Estimates for ideal, clean interfaces

Compound	Theory	Remark	Work of separation [J m⁻²]
trigonal PtSe2 (0001)/cubic Pd3Sn (111)	ML-estimated r2SCAN+rVV10	-	1.13
monoclinic CoGe (100)/cubic KF (100)	ML-estimated r2SCAN+rVV10	this method failed a lab check: work of separation	0.41